ML-DFT-r2SCAN gives Fe3Cu4Ge [P4/mmm, no. 123] a spectral width of the hyperbolic regime of 0.00 eV.

ML-DFT-r2SCAN predicts that Sr2MgSi3Ge4 [P-4m2] has a spectral width of the hyperbolic regime of 0.57 eV.

ML-DFT-r2SCAN gives Ca2LaNi9 [Cm, no. 8] a spectral width of the hyperbolic regime of 0.00 eV.

ML-DFT-r2SCAN gives Mg4Pt5Ga [P4/mmm, no. 123] a spectral width of the hyperbolic regime of 0.00 eV.

ML-DFT-r2SCAN predicts that Mg8Pd2Sr [C2/m, no. 12] has a spectral width of the hyperbolic regime of 0.00 eV.

ML-DFT-r2SCAN predicts that Ce3Pd7Hf2 [R-3m, no. 166] has a spectral width of the hyperbolic regime of 0.00 eV.

ML-DFT-r2SCAN gives Hf4NiZn [P4/mcc, no. 124] a spectral width of the hyperbolic regime of 0.00 eV.

ML-DFT-r2SCAN gives YMg2SnN [P4/mmm, no. 123] a spectral width of the hyperbolic regime of 0.00 eV.

ML-DFT-r2SCAN gives Ti5NbIn2 [P-4m2] a spectral width of the hyperbolic regime of 0.00 eV.

ML-DFT-r2SCAN gives Zr6Ge2B [P-62m, no. 189] a spectral width of the hyperbolic regime of 0.00 eV.

ML-DFT-r2SCAN predicts that CrZn2Pt3 [Cmmm] has a spectral width of the hyperbolic regime of 0.00 eV.

ML-DFT-r2SCAN gives HoTi8Ni4Bi2Sb3 [Pnma, no. 62] a spectral width of the hyperbolic regime of 0.00 eV.

ML-DFT-r2SCAN gives Sc4SiTe3 [I4/mmm, no. 139] a spectral width of the hyperbolic regime of 0.00 eV.

ML-DFT-r2SCAN gives Y2FeB6 [Pbam] a spectral width of the hyperbolic regime of 0.00 eV.

ML-DFT-r2SCAN gives Mg3Ag2Ga4Al2 [P-3m1] a spectral width of the hyperbolic regime of 0.00 eV.

ML-DFT-r2SCAN gives Ti2Mo2Ni [I4/mmm, no. 139] a spectral width of the hyperbolic regime of 0.00 eV.

ML-DFT-r2SCAN predicts that Y3Rh2Au [P4/mmm] has a spectral width of the hyperbolic regime of 0.00 eV.

ML-DFT-r2SCAN predicts that Ta4GeC2In [P-6m2] has a spectral width of the hyperbolic regime of 0.00 eV.

ML-DFT-r2SCAN gives ordered TiIn0.5Al1.5 [Cmmm, no. 65] a spectral width of the hyperbolic regime of 0.00 eV.

ML-DFT-r2SCAN predicts that SrAg5Al7 [Imm2, no. 44] has a spectral width of the hyperbolic regime of 0.00 eV.

ML-DFT-r2SCAN predicts that Ca3Al3CuPd24 [I4/m, no. 87] has a spectral width of the hyperbolic regime of 0.00 eV.

ML-DFT-r2SCAN predicts that SrLaZrZn4Ga3 [P2/m, no. 10] has a spectral width of the hyperbolic regime of 0.00 eV.

ML-DFT-r2SCAN predicts that Sc2Pd3Mg4 [C2/m, no. 12] has a spectral width of the hyperbolic regime of 0.00 eV.

ML-r2SCAN+rVV10 gives Ba18P6RhN3 [I-4, no. 82] a spectral width of the hyperbolic regime of 0.00 eV.

ML-DFT-r2SCAN predicts that La6Sc6Te8Se3 [Fmm2, no. 42] has a spectral width of the hyperbolic regime of 0.00 eV.

ML-DFT-r2SCAN gives La16Al2IrPd2Au [C2/m, no. 12] a spectral width of the hyperbolic regime of 0.00 eV.

ML-r2SCAN+rVV10 predicts that BaNiO3-type BaTiSe3 has a spectral width of the hyperbolic regime of 0.00 eV.

ML-DFT-r2SCAN predicts that Si2IrGe3 [Cm, no. 8] has a spectral width of the hyperbolic regime of 0.00 eV.

ML-DFT-r2SCAN predicts that Ca3YPd8 [R3m, no. 160] has a spectral width of the hyperbolic regime of 0.00 eV.

ML-DFT-r2SCAN gives Y2RhIr3 [R-3m, no. 166] a spectral width of the hyperbolic regime of 0.00 eV.

ML-r2SCAN+rVV10 gives Sr3La6Ga3TeN2 [R-3, no. 148] a spectral width of the hyperbolic regime of 0.00 eV.

ML-DFT-r2SCAN gives Sc4Ni2Pt [R-3m, no. 166] a spectral width of the hyperbolic regime of 0.00 eV.